Surrogate-model predictions

m-hafnium oxide, fluorine substitutional on oxygen next to interstitial vanadium / ML-estimated HSE / binding energy (positive if they attract) (F_O(+1) + vanadium_i(+1) → F_O–vanadium_i(+2)): -0.19 eV